According to ML-r2SCAN+D3, amorphous As₅₀Ga₆Se₂₅Te₁₉ (remark: a learned potential made the glass) has a ΔEf of -0.01 eV/atom. At the ML-DFT-r2SCAN level, amorphous Si74Al26 oxynitride with 14% N (remark: a learned potential made the glass) shows a ΔEf of -2.64 eV/atom. At the ML-r2SCAN+D3 level, amorphous Se₁₅Si₃₀Te₅₅ (remark: a learned potential made the glass) shows a ΔEf of -0.06 eV/atom. According to ML-r2SCAN+D3, amorphous As₁₂Ge₈Se₇₃Te₇ (remark: a learned potential made the glass) has a ΔEf of -0.01 eV/atom. At the ML-DFT-r2SCAN level, amorphous Sr63Si35La2 oxide (remark: a learned potential made the glass) shows a ΔEf of -3.18 eV/atom. At the ML-r2SCAN+D3 level, amorphous Ga₃Ge₈Sb₇Se₈₂ (remark: a learned potential made the glass) shows a ΔEf of -0.06 eV/atom. According to ML-DFT-r2SCAN, amorphous SiTaLaScOxNy (Si:Ta:La:Sc = 48:28:20:4, O:N = 60:40) (remark: a learned potential made the glass) has a ΔEf of -2.32 eV/atom. At the ML-DFT-r2SCAN level, amorphous Si40Sr39La21 oxide (remark: a learned potential made the glass) shows a ΔEf of -3.29 eV/atom.